Estimated by a model fitted to DFT

Q: What does ML-estimated HSE06 give for Cl substituting for C in the first coordination shell of one Bi atom in place of a host Si atom in 4H-SiC?
A: The binding energy with the Fermi level at the conduction band's bottom is 1.01 eV.

Q: What does surrogate HSE06 give for the 1NN complex of Mg substituting for B with Na at a site normally held by B in c-BN?
A: The pair binding energy (Mg_B(-1) + Na_B(-1) → Mg_B–Na_B(-2)) is 0.19 eV.

Q: What does ML-estimated HSE06 give for the As_Se-F_Se pair in 2H-WSe2 (space group P63/mmc)?
A: The binding energy (positive if they attract) (Fermi level at the conduction band's bottom) is 0.14 eV.

Q: What does surrogate HSE06 give for B substituting for Ga in the first coordination shell of an interstitial F atom in zinc-blende GaAs (space group F-43m)?
A: The binding energy (positive if they attract) (Fermi level at the conduction band's bottom) is 0.08 eV.

Task: estimate the estimated HSE06 result for Ca on the Ga sublattice with substitutional W on the Ga site as its nearest neighbour in beta-Ga2O3 (space group C2/m).
Answer: defect-pair binding energy for Ca_Ga(-1) + W_Ga(+3) → Ca_Ga–W_Ga(+2) 1.33 eV

Q: What does surrogate HSE06 give for a vacancy of Si next to interstitial Na in ZrSiO4 (space group I41/amd) (remark: shallow levels aren't counted)?
A: The 0/-3 level relative to the VBM is 2.43 eV.

Task: estimate the ML-HSE06 result for the complex formed by vanadium on a lattice site and interstitial fluorine in Si.
Answer: binding energy of the complex (isolated defects minus complex) for neutral pair from neutral constituents 1.45 eV

Q: What does ML-predicted HSE06 give for a complex of Al at a site normally held by Ge and one Te atom in place of a host Ge atom at nearest-neighbour separation in diamond-cubic Ge?
A: The binding energy (positive if they attract) (between neutral defects) is 1.59 eV.